Estimated by a model fitted to DFT

3C-SiC [F-43m], Au on Si's site next to H on C's site
functional: estimated HSE06
binding energy (positive if they attract) (Fermi level at the conduction band's bottom): 0.72 eV

baddeleyite-type HfO2, Sr–Si defect pair (Sr_Hf–Si_O)
functional: ML-HSE06
binding energy (positive if they attract) (between neutral defects): 5.22 eV